Surrogate-model predictions

compound; method; remark; work of separation [J/m²]
ZrMo2(111) (Fd-3m)/B6As(01-12) (R-3m) stack; ML-predicted r²SCAN+rVV10; this method failed a lab check: work of separation; 4.1
P6/mmm TiB2(10-11) on Pm-3m Ti3InN(100); ML-predicted r²SCAN+rVV10; -; 3.8
Rh2P(111) (Fm-3m)/NbSi2(10-11) (P6222) stack; ML-predicted r²SCAN+rVV10; -; 3.2
BaPd(010) (Cmcm)/Ti2InN(0001) (P63/mmc) stack; ML-predicted r²SCAN+rVV10; -; 1.4
NdHg(110) (Pm-3m)/AuSn(10-11) (P63/mmc) stack; ML-predicted r²SCAN+rVV10; -; 1.9
ZrTe(10-11) (P-6m2)/TiTc(110) (Pm-3m) stack; ML-predicted r²SCAN+rVV10; -; 3
Mo3Si(100) (Pm-3n)/In(101) (I4/mmm) stack; ML-predicted r²SCAN+rVV10; -; 2.6
InNbO4(010) (P2/c)/NaCl(100) (Fm-3m) stack; ML-predicted r²SCAN+rVV10; -; 0.4
Ta2GaC(0001) (P63/mmc)/Tc(0001) (P63/mmc) stack; ML-predicted r²SCAN+rVV10; -; 5.6
MnF2(110) (P42/mnm)/SiO2(100) (P41212) stack; ML-predicted r²SCAN+rVV10; -; 1.9
Ta4N5(001) (I4/m)/HoRh(100) (Pm-3m) stack; ML-predicted r²SCAN+rVV10; -; 3.4
YGe3(010) (Cmcm)/Si(100) (Fd-3m) stack; ML-predicted r²SCAN+rVV10; this method failed a lab check: work of separation; 3.2